Output of a DFT surrogate (not simulated directly).

Formula; Symmetry; Method; Hole mass [m_e]
triclinic KRb₃Zn₄Cl₁₂; P1; ML-r2SCAN+rVV10; 5.1
triclinic LiMnO(AsO₄); P1̄; ML-r2SCAN+U; 3.9
monoclinic Ag₂As₂O₅F₂; C2/c; ML-r2SCAN+rVV10; 5.1
monoclinic K₂FeH₇; C2/c; ML-r2SCAN; 43